Approximate values from a learned model for real and hypothetical materials (not first-principles results):

Q: What does ML-HSE06 hybrid DFT give for Se on As's site in MgAs4 [P41212] (remark: further charges may be stable)?
A: The (0/-) level's depth below the conduction band minimum is 0.14 eV.

Task: estimate the ML-HSE06 hybrid DFT result for a selenium-site vacancy in Ba2PtSe [R-3m] (remark: further charges may be stable).
Answer: (0/-) level's depth below the conduction band minimum 0.01 eV

Task: estimate the ML-HSE06 hybrid DFT result for selenium replacing fluorine in lithium hexafluorotantalate [R-3] (remark: further charges may be stable).
Answer: (0/-) level's depth below the conduction band minimum 2.93 eV

Task: estimate the ML-r²SCAN+rVV10 with HSE06 band edges result for aluminum replacing tin in tin disulfide [P-3m1] (remark: further charges may be stable).
Answer: (0/-) level's depth below the conduction band minimum 1.64 eV

Task: estimate the ML-HSE06 hybrid DFT result for nitrogen replacing oxygen in Al(H2PO4)3 [P-1] (remark: further charges may be stable).
Answer: (0/-) level's depth below the conduction band minimum 5.07 eV

Task: estimate the ML-HSE06 hybrid DFT result for N on Se's site in CdZnSe2 [Cm] (remark: further charges may be stable).
Answer: (0/-) level's depth below the conduction band minimum 1.78 eV

Task: estimate the ML-HSE06 hybrid DFT result for carbon replacing nitrogen in Ca2TlN2F [Pnma] (remark: further charges may be stable).
Answer: (0/-) level's depth below the conduction band minimum 0.54 eV

Q: What does ML-HSE06 hybrid DFT give for carbon replacing arsenic in aluminum arsenide [F-43m] (remark: further charges may be stable)?
A: The (0/-) level's depth below the conduction band minimum is 2.02 eV.